# Estimates from a network trained on simulations for materials that may not exist (not first-principles results)

At the ML-r2SCAN+rVV10 level, Ir2P(100) [Fm-3m] on top of MoP(10-11) [P-6m2] (remark: this method failed a lab check) shows a work of separation of 5.2 J/m².
According to ML-RPBE, the (100) surface of CuGe (P213) has an adsorption energy of H by RPBE of 0.2 eV.
According to ML-DFT (r2SCAN), triclinic Sc3Pd2Ir (P1, no. 1) has an energy of formation of -1.0 eV per atom.
At the ML-r2SCAN+rVV10 level, tetragonal Ca2TeSe (P-4m2, no. 115) shows a mean lattice thermal conductivity with one isotope of each element at 300 K by the Boltzmann equation in r2SCAN of 4 W/(m K).